{"compound": "K2CuGeSbAs", "space_group": "P1", "system": "(1-10) surface", "method": "ML-r²SCAN", "VBM depth below vacuum [eV]": 3.02}
{"compound": "C12H14Cl2N2Zn", "space_group": "P-1", "system": "(001) surface", "method": "ML-r2SCAN+rVV10", "VBM depth below vacuum [eV]": 6.07}
{"compound": "Cs2 I4 Mn1", "space_group": "I-42m", "system": "(101) surface plane", "method": "ML-r²SCAN", "VBM depth below vacuum [eV]": 5.63}
{"compound": "CsBi2CuS4", "space_group": "Cmc21", "system": "(130) surface", "method": "ML-r2SCAN+rVV10", "VBM depth below vacuum [eV]": 4.12}
{"compound": "As1 Ga1 I6", "space_group": "C2/m", "system": "(20-1) surface plane", "method": "ML-r2SCAN+rVV10", "VBM depth below vacuum [eV]": 6.27}
{"compound": "As1 Ba1 Cs1 S4", "space_group": "Pnma", "system": "(100) surface plane", "method": "ML-r2SCAN+rVV10", "VBM depth below vacuum [eV]": 4.77}
{"compound": "Cs1 Hg1 I1 S1", "space_group": "P2_1/m", "system": "(10-1) surface plane", "method": "ML-r2SCAN+rVV10", "VBM depth below vacuum [eV]": 5.28}
{"compound": "K1 Li1 S2 Zn1", "space_group": "I-4m2", "system": "(110) surface plane", "method": "ML-r2SCAN+rVV10", "VBM depth below vacuum [eV]": 4.79}
{"compound": "Fe1 O3 Rb3", "space_group": "C2/m", "system": "(20-1) surface plane", "method": "ML-r2SCAN+U", "VBM depth below vacuum [eV]": 2.26}
{"compound": "Mg1 Nb2 O4", "space_group": "Pnnm", "system": "(011) surface plane", "method": "ML-r²SCAN", "VBM depth below vacuum [eV]": 3.51}
{"compound": "Ir1 K2 Na2 O4", "space_group": "C2/m", "system": "(11-1) surface plane", "method": "ML-r²SCAN", "VBM depth below vacuum [eV]": 2.25}
{"compound": "As1 Be1 O1 Y1", "space_group": "P4/nmm", "system": "(102) surface plane", "method": "ML-r2SCAN+rVV10", "VBM depth below vacuum [eV]": 4.02}